- KTaO$_3$/Ba$_{0.5}$Sr$_{0.5}$Hf$_{0.25}$Ti$_{0.75}$O$_3$ heterojunction on a (001) NaSbO$_3$ substrate: an ML model of a dielectric-dependent hybrid + SOC (remark: this method failed a lab check) band offset CBM(Ba$_{0.5}$Sr$_{0.5}$Hf$_{0.25}$Ti$_{0.75}$O$_3$) − CBM(KTaO$_3$) 0.06 eV
- a-HfSiO$_4$ with a crystalline Lu$_3$YC$_4$ overlayer: ML-r2SCAN meta-GGA (remark: a learned potential made the glass; this method failed a lab check) Φ$_m$,eff 3.78 eV
- monolayer α-In2Se3 (tetrahedral In down) on TiC(100): ML-r²SCAN+rVV10 energy per unit area to separate the interface into unrelaxed slabs 0.34 J m-2
- Rb2Mg2W3O12 in P213: ML-r2SCAN meta-GGA (remark: without LO-TO splitting) highest phonon wavenumber at q = 0 (without LO–TO splitting) 994 cm⁻¹
- AgV$_2$(PO$_4$)(P$_2$O$_7$) in C2/c: ML-r²SCAN+U electron effective mass 14.2 m0
- a-ZrO$_2$ with a Pd$_3$Al overlayer, interfacial oxygen 4.5 nm⁻²: ML-r2SCAN meta-GGA (remark: a learned potential made the glass; this method failed a lab check) Φ$_m$,eff 5.09 eV
- TlCu$_3$B$_6$GeSe$_{13}$ in R3, temperature: 300: ML-r²SCAN+rVV10 average lattice thermal conductivity κ$_L$ at room temperature without isotope scattering (Boltzmann transport equation, r2SCAN) 0.53 W/mK
- La(001) bonded to AlF$_3$(10$\bar{1}$0): ML-r²SCAN+rVV10 (remark: this method failed a lab check) work of separation (WoS) 1.06 J m-2
- YAl$_2$CuSi$_2$ in P$\bar{3}$m1: ML-r2SCAN meta-GGA compression modulus 96 GPa
- Sr$_8$Ca$_2$Ag(0 1 0) surface in Immm: ML-r2SCAN meta-GGA WF 2.62 eV
- Ca$_2$Cu$_2$Zn$_{15}$ in R$\bar{3}$m, neutral Ca monovacancy (VCa), μ_Ca at the Ca-rich limit: ML-r2SCAN meta-GGA formation enthalpy 2.75 eV
- La$_2$FeNiB$_2$C in C2/m: ML-r2SCAN meta-GGA Drude plasma frequency 2.05 eV
- Ra$_3$Lu$_4$O$_9$ in R$\bar{3}$: ML-HSE06 hybrid DFT estimated E$_{gap}$ 4.58 eV
- Sn$_5$Ge$_4$(0001) surface in P$\bar{3}$m1: ML-r2SCAN meta-GGA WF 4.52 eV
- MoIr$_3$/Ge(110) contact: ML-r2SCAN meta-GGA areal energy density of the interface 1.00 J m-2
- KScTe$_2$ in R$\bar{3}$m, neutral Te monovacancy (VTe), μ_Te at the Te-rich limit: ML-r²SCAN+rVV10 formation enthalpy 3.93 eV
- glassy B–Ti–Ge–O (16.6 at.% B, 10.8 at.% Ti, 8.7 at.% Ge and 63.9 at.% O): ML-r²SCAN+rVV10 (remark: a learned potential made the glass) mass density 2.98 g/cm^3
- Cu3PdYSe5 in P21: ML-r²SCAN+rVV10 formation energy per atom -0.67 eV per atom
- ω-Hf, Cu as a dilute alloying solute: ML-r2SCAN meta-GGA enthalpy of solution from the pure element 0.66 eV
- P63/mmc Ru(10-10) on F-43m GeC(110): ML-r²SCAN+rVV10 with HSE06 band edges (remark: this method failed a lab check) E$_c$ − E$_F$ at the interface 0.99 eV
- amorphous Sb20Nb62Se18: ML-r²SCAN+rVV10 (remark: a learned potential made the glass) mass density 7.44 g/cm^3
- Fm-3m Pt(111) on C2/c YNbO4(010): ML-r²SCAN+rVV10 with HSE06 band edges (remark: this method failed a lab check) E$_c$ − E$_F$ at the interface 1.44 eV
- RbNaLa$_2$Pm$_3$Br$_{17}$(0 0 1) surface in P2$_1$, from the bulk band edges: ML-HSE06 hybrid DFT (remark: 4f levels left out) ionisation energy 7.80 eV
- a-ZrO$_2$ with a BaTa overlayer, interfacial oxygen 2 nm⁻²: ML-r2SCAN meta-GGA (remark: a learned potential made the glass; this method failed a lab check) Φ$_m$,eff 3.44 eV